Estimates for ideal, clean interfaces

We ran estimated r2SCAN+rVV10 on a trigonal Co2AlSi2 (11-20)/hexagonal Nb2GaC (0001) stack and found that its ideal work of separation (W_sep) is 4.53 J/m2.
When a L12 HfIr3 (100)/tetragonal Rb2HgO2 (110) stack is calculated with estimated r2SCAN+rVV10 (remark: this method failed a lab check: work of separation), the ideal work of separation (W_sep) is 2.22 J/m2.
When a cubic Yb (110)/orthorhombic Co2Si (100) stack is calculated with estimated r2SCAN+rVV10, the ideal work of separation (W_sep) is 3.03 J/m2.
When a trigonal TiTe2 (0001)/monoclinic NbSe3 (001) stack is calculated with estimated r2SCAN+rVV10, the ideal work of separation (W_sep) is 0.31 J/m2.
When B-terminated MoB2 (0001) (rhombohedral MoB2 structure) with a Cu (111) overlayer is calculated with estimated r2SCAN+rVV10 (remark: this method has passed no lab check, and failed one on pairs that react), the separation work is 3.25 J/m2.
We ran estimated r2SCAN+rVV10 on a hcp Er (0001)/spinel ZnRh2O4 (110) stack (remark: this method failed a lab check: work of separation) and found that its ideal work of separation (W_sep) is 5.84 J/m2.
When a trigonal CaMg2Bi2 (0001)/cubic ZnSe (111)A stack is calculated with estimated r2SCAN+rVV10, the ideal work of separation (W_sep) is 0.83 J/m2.
We ran estimated r2SCAN+rVV10 on Pm-3n V3Si(100) on Fm-3m Pd(100) and found that its ideal work of separation (W_sep) is 4.72 J/m2.
We ran estimated r2SCAN+rVV10 on an orthorhombic LaScO3 (100)/cubic AlP (110) stack and found that its ideal work of separation (W_sep) is 1.96 J/m2.
When a hexagonal Tb (0001)/6H SiC (10-10) stack is calculated with estimated r2SCAN+rVV10 (remark: this method failed a lab check: work of separation), the ideal work of separation (W_sep) is 4.6 J/m2.
We ran estimated r2SCAN+rVV10 on Fm-3m LiF(100) on Pmc21 AlInN2(100) [wurtzite (11-20)] and found that its ideal work of separation (W_sep) is 0.73 J/m2.
We ran estimated r2SCAN+rVV10 on a tetragonal Sn (101)/tetragonal CuAlS2 (110) stack (remark: this method failed a lab check: work of separation) and found that its ideal work of separation (W_sep) is 0.62 J/m2.